Estimates, from a fitted model

Table. ML-estimated low-frequency dielectric constant.
Sr2Nb2Co2O9, 19
PbSn$_{0.1}$Ti$_{0.9}$O$_3$, 130
Cr$_3$V$_2$Gd$_3$CaO$_{15}$, 16
InSr$_2$AsO$_6$, 16
Ti$_{0.075}$Si$_{0.175}$Ge$_{0.25}$Hf$_{0.25}$Sn$_{0.25}$O$_2$, 16
MnEu$_2$CoO$_6$, 19
Na$_2$BaO$_2$, 15
Ga$_2$Yb$_2$K$_2$CO$_9$, 11
InBTeSe$_2$, 11
HfCaGeO$_5$, 17
BaSe$_{0.15}$S$_{0.85}$, 12
CaZn4Te6N2O22, 12
Mn$_2$Yb$_6$BaSi$_6$O$_{24}$, 11
Ag3Ta0.4Sb0.6B0.076O4.115, 14
AgTa$_{0.9}$Nb$_{0.1}$O$_3$, 360
K0.5Rb0.5LaMo2O8, 11
Ba$_2$DyNbCe$_{0.0169}$Nd$_{0.0011}$O$_{6.04}$, 41
Al0.92In0.08N, 10
CoMnH$_5$, 15
BiSrCs$_3$As$_4$S$_{14}$, 11
Na2SrS2O8, 9
GaSrAsO, 13
NbNdSr$_2$O$_6$, 31
NbLuSe$_4$, 19
HoNi2O5 [Pbam], 15
tripotassium phosphate, 6.9
Ag3In(NbO4)2, 38
Sr$_{0.04}$Ca$_{0.96}$Fe$_{0.92}$Al$_{0.16}$Ge$_{1.92}$O$_6$, 10
Ba$_3$Ta$_2$Zn$_{0.94}$Cd$_{0.06}$O$_9$, 31
indium arsenate [P3$_1$21], 7.9
Ni$_2$B$_8$H$_2$O$_{15}$, 6.4
Y$_{0.4}$Yb$_{0.6}$F$_3$, 10